a solid solution of thallium in copper at a temperature of 900 K was studied in ML-DFT (r2SCAN), where its grain boundary segregation free energy equals -0.72 eV.
Within ML-DFT (r2SCAN), Tc in Cu at 550 K is found to have a grain boundary segregation free energy of -0.30 eV.
Within ML-DFT (r2SCAN), a solid solution of titanium in copper at a temperature of 500 K is found to have a grain boundary segregation free energy of -0.45 eV.
Within ML-DFT (r2SCAN), a solid solution of chromium in molybdenum at a temperature of 750 K is found to have a grain boundary segregation free energy of -0.38 eV.
La in Ag at 550 K was studied in ML-DFT (r2SCAN), where its grain boundary segregation free energy equals -0.94 eV.
Within ML-DFT (r2SCAN), a solid solution of bromine in silver at a temperature of 800 K is found to have a grain boundary segregation free energy of -0.50 eV.
Within ML-DFT (r2SCAN), a solid solution of titanium in copper at a temperature of 750 K is found to have a grain boundary segregation free energy of -0.43 eV.
a solid solution of iridium in aluminum at a temperature of 800 K was studied in ML-DFT (r2SCAN), where its grain boundary segregation free energy equals -0.62 eV.